Machine-learning estimates, not calculations

When Zr on Hf's site next to interstitial Co in HfO2 (space group Pca21) is calculated with estimated hybrid DFT (HSE06) (remark: shallow levels aren't counted), the transition level above valence band (+2/+1) is 2.81 eV.
When the Hf_{In}-Re_{In} complex in bixbyite In2O3 (space group Ia-3, No. 206) is calculated with estimated hybrid DFT (HSE06), the binding energy (positive if they attract) (Fermi level at the host's own trapped hole's level) is -1.31 eV.
When the Fe_{Al}-Y_{Al} complex in theta-Al2O3 is calculated with ML-hybrid DFT (HSE06), the binding energy (positive if they attract) (Fe_Al(+1) + Y_Al(0) → Fe_Al–Y_Al(+1)) is 0.23 eV.
When the Bi_{Si}-Li_{i} complex in Si-I is calculated with ML-hybrid DFT (HSE06) (remark: shallow levels aren't counted), the transition level above valence band (+2/+1) is 0.78 eV.
We ran estimated hybrid DFT (HSE06) on the As_{Si}-Zn_{C} complex in 4H-SiC (space group P63mc, No. 186) and found that its binding energy (positive if they attract) (As_Si(+1) + Zn_C(0) → As_Si–Zn_C(+1)) is 0.86 eV.
We ran surrogate hybrid DFT (HSE06) on the Ni_{Ga}-F_{i} complex in wurtzite GaN and found that its binding energy (positive if they attract) (Ni_Ga(-1) + F_i(-1) → Ni_Ga–F_i(-2)) is -0.25 eV.
When the Ca_{W}-Mo_{W} complex in 2H-WSe2 is calculated with surrogate hybrid DFT (HSE06), the binding energy (positive if they attract) (Fermi level at the valence band's top) is 0.1 eV.
We ran ML-estimated hybrid DFT (HSE06) on the Ti_{Al}-Na_{i} complex in wurtzite AlN and found that its binding energy (positive if they attract) (Fermi level at mid-gap) is -0.44 eV.
When C on O's site next to interstitial Cl in monoclinic ZrO2 (space group P21/c) is calculated with ML-predicted hybrid DFT (HSE06), the binding energy (positive if they attract) (C_O(+3) + Cl_i(0) → C_O–Cl_i(+3)) is 1.57 eV.
We ran ML-predicted hybrid DFT (HSE06) on the Be_{B}-Fe_{B} complex in h-BN (space group P63/mmc, No. 194) and found that its binding energy (positive if they attract) (Be_B(0) + Fe_B(+1) → Be_B–Fe_B(+1)) is 1.03 eV.
We ran ML-estimated hybrid DFT (HSE06) on the F_{O}-P_{O} complex in monoclinic InGaZnO4 (space group P2/m, No. 10) (compositionally ordered alloy) and found that its binding energy (positive if they attract) (F_O(+1) + P_O(0) → F_O–P_O(+1)) is 0.2 eV.
We ran surrogate hybrid DFT (HSE06) on the Te_{O}-Li_{i} complex in alpha-quartz SiO2 (space group P3221, No. 154) and found that its binding energy (positive if they attract) (Te_O(+2) + Li_i(+1) → Te_O–Li_i(+3)) is -1.28 eV.
We ran ML-hybrid DFT (HSE06) on the C_{Si}-Fe_{i} complex in β-Si3N4 and found that its binding energy (positive if they attract) (C_Si(-2) + Fe_i(-1) → C_Si–Fe_i(-3)) is 2.85 eV.
When the Cd_{Ga}-Li_{i} complex in monoclinic Ga2O3 is calculated with ML-predicted hybrid DFT (HSE06), the binding energy (positive if they attract) (between neutral defects) is 3.89 eV.
We ran ML-hybrid DFT (HSE06) on As on Ge's site next to interstitial Cu in rutile GeO2 (space group P42/mnm) and found that its binding energy (positive if they attract) (As_Ge(-1) + Cu_i(+1) → As_Ge–Cu_i(0)) is 1.21 eV.
We ran estimated hybrid DFT (HSE06) on the Ag_{Hf}-Li_{i} complex in monoclinic ordered Hf0.5Zr0.5O2 (space group Pc, No. 7) (compositionally ordered alloy) and found that its binding energy (positive if they attract) (Fermi level at the host's own trapped hole's level) is 0.34 eV.